formula & symmetry & functional & valence-band spin-splitting constant [eV Å] \\
\hline
Ga2Ge2O7 & C2/m & ML-r2SCAN + SOC & 0.0000 \\
SiI$_4$ & P2$_1$/c, No. 14 & ML-r2SCAN + SOC & 0.0000 \\
KSr$_3$Br$_7$ & Cmcm, No. 63 & ML-r2SCAN + SOC & 0.0000 \\
RbRh$_5$S$_8$ & C2/m, No. 12 & ML-r2SCAN + SOC & 0.0000 \\
C$_{16}$H$_{14}$N$_4$Te$_3$S & P$\bar{1}$, No. 2 & ML-r2SCAN + SOC & 0.0000 \\
NaBeRhBr$_4$ & P2$_1$/m, No. 11 & ML-r2SCAN + SOC & 0.0000 \\
N12H9CoO4 & C2/c & ML-r2SCAN + SOC & 0.0000 \\
Te$_2$O$_6$Br$_2$F$_2$ & P2$_1$2$_1$2$_1$, No. 19 & ML-r2SCAN + SOC & 0.0972 \\
Rb2BeCuP2S6 & Pca21 & ML-r2SCAN + SOC & 0.0737 \\
C$_8$H$_{15}$AtN$_2$O & P$\bar{1}$, No. 2 & ML-r2SCAN + SOC & 0.0000 \\
SO$_3$ & Pm, No. 6 & ML-r2SCAN + SOC & 0.0654 \\
SnGeSi2 & I-42d & ML-r2SCAN + SOC & 0.0889 \\